Estimates, from a fitted model

# ML-estimated θ_D [K]
magnesium germanium phosphide (MgGeP2): 400
ZrSbRh2: 290
Ce3Ni1.3Pt0.7Ga2Cu2.9: 220
Bi14Ir3: 120
CsZnP: 240
Ni6C6N: 520
EuF4I2O2: 190
TmFe2Sn: 310